Formula	Functional	Remark	W_sep [J/m^2]
SrF₂(110) (Fm-3m) grown on Nb₃Se₄(10-10) (P6₃/m)	ML-r2SCAN+rVV10	this method failed a lab check	0.83